# ML estimates for known or invented materials (not calculations)

Ru$_2$IrO$_5$ in Pm, neutral O vacancy ($\mathrm{V_{O}}$), O-rich; ML-r²SCAN; formation energy E$_f$: 3.51 eV